Compound	Symmetry	System	Functional	Remark	Result
YRhBr6	C2	-	ML-r²SCAN+U+rVV10	-	hole mass 2.55 m_e
Mg5SeS4	I4/mmm	O on S's site, in the growth that favours it most	ML-r²SCAN with HSE06 band edges	further charges may be stable	formation energy with Fermi level in mid gap 1.26 eV
BeReN2	Pbcm	(100) surface	ML-DFT (r2SCAN)	-	ionization potential 3.41 eV
Ca9FeO10	C2/m	-	ML-r²SCAN+U	-	hole mass 30.3 m_e
Al(110)/cubic SrZrO3(100) contact	-	-	ML-r²SCAN+rVV10 with HSE06 band edges	this method failed a lab check	electron barrier 1.04 eV
RhIrTe4	P2/m	(201) slab	an ML model of the study of adsorption in HSE06+D4 (starting from r²SCAN's structures)	-	adsorption energy of H by HSE06+D4 -0.33 eV
CeO2(110)/InGa3N4(010) [wurtzite (11-20)] interface	-	-	ML-r²SCAN+rVV10	this method failed a lab check	work of separation 1.52 J/m²
amorphous Ge22Sb50S24Se4	-	-	an ML model of a learned potential	-	density 5.03 g/cm³
C16H24MgN2O8	P-1	-	ML-r²SCAN+rVV10	-	hole mass 11.1 m_e
AlSb0.375As0.625/In0.125Al0.875As0.4375Sb0.5625 (substrate: InP(110))	-	-	ML-HSE06 with spin–orbit coupling	this method failed a lab check	hole barrier from the first layer into the second -0.25 eV
Gd2Zn2O5	C2/m	(20-1) surface	ML-DFT (r2SCAN)	-	ionization potential 5.64 eV
Th4ReC2	P4/mnc	-	ML-DFT-PBEsol	-	bulk modulus 109 GPa
MgNb5O8	P4/m	-	ML-DFT (r2SCAN)	-	energy of formation -2.56 eV per atom
Ir	Fm-3m	dilute Ru solute	ML-DFT (r2SCAN)	-	heat of solution from its element -0.16 eV
Sr2MnCo	P4/mmm	(100) surface	ML-DFT (r2SCAN)	-	work function 2.62 eV
Cr(110)–WSi2N4 monolayer interface	-	-	ML-r²SCAN+rVV10 with HSE06 band edges	this method failed a lab check	electron barrier 0.43 eV